# Neural-network predictions for known or invented materials (not first-principles results)

CrO9Ta3(11-1) surface in No. 14, from the bulk band edges by ML-HSE06 → electron affinity 4.49 eV
hafnium(IV) nitride(100) surface in No. 62, from the bulk band edges by ML-r2SCAN → electron affinity 3.74 eV
GaO6Sc3(10-14) surface in No. 148, from the bulk band edges by ML-r2SCAN → electron affinity 1.11 eV
AsNaSr(100) surface in No. 131, from the bulk band edges by ML-r2SCAN → electron affinity 1.55 eV
Sr4InNbO8 in Cmmm, (010) surface, from the bulk band edges by ML-HSE06 → electron affinity 0.27 eV
CsBi2F7 in C2/c, (100) surface, from the bulk band edges by ML-r2SCAN → electron affinity 1.81 eV
O9P3Sc2Tl3(10-10) surface in No. 176, from the bulk band edges by ML-HSE06 → electron affinity 2.10 eV
BiKSn(010) surface in No. 44, from the bulk band edges by ML-HSE06 → electron affinity 2.62 eV
Be2V2O7 in P-1, (11-1) surface, from the bulk band edges by ML-HSE06 → electron affinity 5.10 eV
Cu6La4MnS10(1-13) surface in No. 2, from the bulk band edges by ML-r2SCAN → electron affinity 3.05 eV
Bi2PdHfSe6 in C2/m, (100) surface, from the bulk band edges by ML-r2SCAN+rVV10 → electron affinity 4.82 eV
CoLa2O5Zn(112) surface in No. 140, from the bulk band edges by ML-HSE06 → electron affinity 1.65 eV
Ca4N4Si(001) surface in No. 14, from the bulk band edges by ML-HSE06 → electron affinity 0.02 eV
F6Tl3V(0001) surface in No. 148, from the bulk band edges by ML-HSE06 → electron affinity 2.47 eV
Al2As4MgSn(110) surface in No. 121, from the bulk band edges by ML-r2SCAN+rVV10 → electron affinity 3.95 eV
scandium carbonate(321) surface in No. 199, from the bulk band edges by ML-HSE06 → electron affinity 2.72 eV
La2Zr2O7 in Cmc21, (310) surface, from the bulk band edges by ML-r2SCAN → electron affinity 1.33 eV
B6Ca2MgO12(100) surface in No. 39, from the bulk band edges by ML-HSE06 → electron affinity -0.59 eV
BaO4SiSr(100) surface in No. 11, from the bulk band edges by ML-r2SCAN → electron affinity -0.74 eV
BeHg3Te4(110) surface in No. 31, from the bulk band edges by ML-r2SCAN+rVV10 → electron affinity 4.55 eV
Cs8O6Pt(01-12) surface in No. 148, from the bulk band edges by ML-r2SCAN → electron affinity 0.60 eV
Tl4TiO4 in Pnma, (001) surface, from the bulk band edges by ML-HSE06 → electron affinity 2.57 eV
BiHfO6Sb(10-10) surface in No. 163, from the bulk band edges by ML-r2SCAN → electron affinity 3.30 eV
AgB3NaO8Sb(001) surface in No. 14, from the bulk band edges by ML-HSE06 → electron affinity 2.91 eV
BaK4O12W3(001) surface in No. 2, from the bulk band edges by ML-r2SCAN → electron affinity 1.17 eV
Ag5HfSe4(100) surface in No. 58, from the bulk band edges by ML-HSE06 → electron affinity 4.49 eV
barium digermanate(041) surface in No. 55, from the bulk band edges by ML-HSE06 → electron affinity 3.30 eV
F2O6P2Zr(10-10) surface in No. 164, from the bulk band edges by ML-HSE06 → electron affinity 3.36 eV
BCa2FN2(001) surface in No. 62, from the bulk band edges by ML-HSE06 → electron affinity 1.57 eV
LaTa3S9 in Pnma, (010) surface, from the bulk band edges by ML-r2SCAN → electron affinity 5.07 eV
LaMoN3 in C2/c, (110) surface, from the bulk band edges by ML-HSE06 → electron affinity 2.91 eV
BeS2Zn(100) surface in No. 33, from the bulk band edges by ML-HSE06 → electron affinity 2.32 eV